crystal; symmetry; case; method; remark; result
YLuMn2Zn2Ru2(110) surface; Fm-3m, #225; -; ML-BEEF-vdW, on RPBE's structures; -; adsorption energy of H by BEEF-vdW -0.70 eV
a-SiO2/a-HfO2 (oxide layer: 75% Be + 25% Lu); -; -; ML-r2SCAN meta-GGA; "a learned potential made the glass; this method failed a lab check; the HfO2 is largely crystalline"; threshold shift -0.034 V
amorphous Ga21Te55Si24; -; -; ML-r²SCAN+rVV10; a learned potential made the glass; density 4.65 g/cm³
Hf3Zr3Sn2; Pmmm, #47; -; ML-r2SCAN meta-GGA; -; plasma frequency 3.42 eV
Br in the Ta matrix (T = 850 K); -; -; ML-r2SCAN meta-GGA; -; free energy of segregation to grain boundaries -1.53 eV
amorphous Ta39Sc37La24 oxide; -; -; ML-r²SCAN+rVV10; a learned potential made the glass; Young's modulus 105 GPa
fcc metallic rhodium; -; dilute Ir dopant; ML-r2SCAN meta-GGA; -; heat of solution from its element -0.02 eV
Zn0.71Ga0.19In0.1O1.145 glass; -; -; ML-r²SCAN+rVV10; a learned potential made the glass; Young's modulus 94 GPa
MoAgAsS; P3m1, #156; -; ML-r²SCAN+rVV10; without LO-TO splitting; top optical phonon 413 cm-1
Ga8Se62Te30 glass; -; -; ML-r²SCAN+D3; a learned potential made the glass; estimated gap without tail states 1.10 eV
Ag2InBS4; I-4, #82; neutral S monovacancy, S-rich; ML-r2SCAN meta-GGA; -; defect formation energy 1.89 eV
WO3 (tungstic oxide); P2_1/c, #14; (012) surface plane; ML-r²SCAN+U; -; surface energy 0.66 J/m2
Sr4NiO5; Cmcm, #63; -; ML-r²SCAN+U; -; mean electron mass 6.5 m_e
β-Al0.75In0.5Ga0.75O3/β-Al1.25In0.25Ga0.5O3 on β-Ga2O3(010); -; -; an ML model of a dielectric-dependent hybrid+SOC; this method failed a lab check; hole barrier from the first layer into the second 0.18 eV
KBr(100)/SrHCl(001); -; -; ML-r²SCAN+rVV10 with HSE06 band edges; -; valence offset (film less substrate) -0.39 eV
Tl3Ce2USe6; C2/m, #12; -; ML-r²SCAN+rVV10; -; bulk modulus 40.0 GPa
Ni5Pt4W4; I4/m, #87; -; ML-r2SCAN meta-GGA; -; energy of formation -0.15 eV/atom
AlAs(110) with a MnSe(100) overlayer; -; -; ML-r²SCAN+rVV10; this method failed a lab check; work of separation 0.76 J/m²
TeCuN2O8(11-1) surface; C2/m, #12; -; ML-r²SCAN+rVV10; -; surface energy 0.28 J/m2
Mg2Co3Ga; R-3m, #166; -; ML-r2SCAN meta-GGA; -; plasma frequency 4.18 eV
film of ScGe2(010) on In4Se3(100); -; -; ML-r²SCAN+rVV10 with HSE06 band edges; this method failed a lab check; electron barrier -0.06 eV
amorphous Al72La28 oxide; -; -; ML-HSE06 hybrid DFT; a learned potential made the glass; estimated gap with tail states 5.26 eV
Y2AgF8; C2/m, #12; -; ML-r2SCAN meta-GGA; -; mean electron mass 9.8 m_e
Mg8Zn3AlS12; Cm; (100) surface; ML-r2SCAN meta-GGA; -; surface energy 0.59 J/m2